Estimates, from a fitted model

Columns: ML-estimated dielectric constant; ML-estimated volume modulus [GPa]
NaAl(GeO3)2 | 8.6, 115
trigonal NaScW2O8 (P-3m1) | 13.6, 100
BaTcO3 | 30.0, 152
SrCuO3 | 28.4, 125
EuSeBr | 10.7, 34.9
Ca2SmNbO6 | 28.5, 140
Ca2EuVO6 | 13.7, 105
Tl4Si3O12 | 10.3, 103
SrRe3O7 | 17.0, 145
Ba2.57Sr0.43MgNb2O9 | 34.7, 135
Cd4CuSe3S2O20 | 7.6, 48.9
Y2.99Nd0.01Ga5O12 | 12.0, 177
Ca2MgMoO6 | 19.7, 140
monoclinic MgSnTa2O8 (P2/c) | 16.9, 182
BaCa4V4B4O21 | 12.9, 89
Mg3Mn0.9Ni1.1O6 | 10.2, 168
AlSbO3 | 9.2, 42.4
BeAlGeO4(OH) (P21/c) | 7.2, 140
Li0.85Na0.15O2 | 7.0, 36.1
GaAsH4O6 | 6.5, 41.7
Si3PbI14 | 6.5, 10.5
Li3FeB2O6 | 8.8, 82
cubic SF2 (Fm-3m) | 4.08, 10.0
CuHN | 7.4, 40.8
Sr4ErGa3O10 | 12.3, 100
Ba3MgP2O9 (P-3m1) | 12.0, 94
Li2TiCoO4 | 18.0, 126
K2SnF4 | 9.8, 22.3
Sr3La5Sb3S2O16 | 17.7, 77
PrFeRu3O9 | 20.2, 197
CsCrO2 | 9.8, 64
LiMgAsSe4 | 10.7, 28.6